These calculated values have been blurred a little, so none is exact.

Question: For W in Ag at 450 K, what is the minimum segregation energy in approximate r2SCAN? Answer: 0.11 eV.
Within the approximate r2SCAN approximation, the minimum segregation energy for H in the Ag matrix (T = 400 K) takes the value -0.3 eV.
The approximate r2SCAN value of the minimum segregation energy for O in the Ti matrix (T = 700 K) is about -0.09 eV.
For reference, the approximate r2SCAN minimum segregation energy for B in the Pd matrix (T = 450 K) is -0.6 eV.
Density functional theory with approximate r2SCAN puts the minimum segregation energy for Mn in the Rh matrix (T = 550 K) at -0.3 eV.
For the minimum segregation energy of Zr in Au at 450 K, approximate r2SCAN yields about -0.3 eV.
For Tl in the Co matrix (T = 700 K), we find the approximate r2SCAN minimum segregation energy to be -1.25 eV.
For Pb in Ir at 750 K, approximate r2SCAN gives the minimum segregation energy as -1.4 eV.
We consider Y in the Pd matrix (T = 750 K), for which the approximate r2SCAN minimum segregation energy is -0.81 eV.
The approximate r2SCAN data give the minimum segregation energy for Cl in the Pd matrix (T = 550 K) as -1.09 eV.
